All values below are estimates from a machine-learned model of what the named method would give, not calculations or measurements. Some random noise has been added.

Using ML-predicted HSE06, we find that the binding energy (positive if they attract) (between neutral defects) for Si on B's site next to interstitial Mn in BN (F-43m) is about 1.1 eV.
For a system consisting of a vacancy of B next to Cu on B's site in cubic BAs (F-43m), the ML-predicted HSE06 association energy (energy released on pairing) for neutral defects is 1.23 eV.
If ML-predicted r²SCAN is used for one manganese atom in an interstitial position at the interface between amorphous Lu0.8Ti0.2O1.6 and silicon(001) (remark: an idealized interface; a learned potential made the glass), the resulting dopant segregation energy (best interface site relative to the semiconductor interior, negative if the interface is preferred) is 0.2 eV.
For the pair binding energy for neutral pair from neutral constituents (positive = bound) of the Ag<sub>Ge</sub>-Sn<sub>Ge</sub> associate in germanium, ML-predicted HSE06 yields 0.05 eV.
Next is the antimony-on-Si substitution where tin meets silicon(001) (remark: an idealized interface), where ML-predicted r²SCAN puts the segregation energy (negative when the best interface site is more stable than a site inside the semiconductor) at -0.8 eV.
Here the relaxed interfacial work of separation for rhodium(111) on hafnium oxide (001) (tetragonal zirconia structure) with fluorine at a dose of 1.2e15 cm^-2 where the two meet (remark: this method failed a lab check: a work of adhesion's change between two substrates) is given by ML-predicted r2SCAN+rVV10 as 0.9 J m⁻².
Method: ML-predicted r²SCAN; property: segregation energy; structure: substitutional indium on the Ge site at the buried interface of Ru2Si-covered germanium(111) (remark: an idealized interface); value: -0.9 eV.
Modelling the Ta_i defect at the Ni2Ga3/silicon(110) interface (remark: an idealized interface) with ML-predicted r²SCAN, one finds that the solute segregation energy (energy with the dopant at its preferred interface site less that with it in the semiconductor) is -1.8 eV.
Our ML-predicted r²SCAN estimate of the relaxed separation energy per unit area for the palladium(111)/zinc oxide (10-10) (wurtzite type) boundary decorated with zirconium at 0.20 monolayer coverage (remark: not checked against measurements) is 2.9 J m⁻².
ML-predicted r²SCAN predicts the segregation energy (minimum dopant energy over interface sites minus its energy within the semiconductor) for substitutional silicon at the plane of contact between magnesium and germanium(001) (remark: an idealized interface) to be about -0.1 eV.
Note on palladium silicide (11-21) (Fe2P type) covered first with an amount of aluminum equivalent to 0.25 ML and then with hafnium(0001) (remark: not checked against measurements): relaxed adhesion energy (work per area to split the interface, minimized over which surface keeps the impurity) with ML-predicted r²SCAN is 3.2 J m⁻².
The ML-predicted r²SCAN prediction for the segregation energy per atom (most stable interface position minus a position inside the semiconductor) of an interstitial hafnium atom where beryllium meets SiGe(001) (remark: an idealized interface) is -2.7 eV.
If you need the complex binding energy for neutral defects (positive if bound) for a substitutional zirconium atom paired with a substitutional chlorine atom in Si, ML-predicted HSE06 gives 2.27 eV.
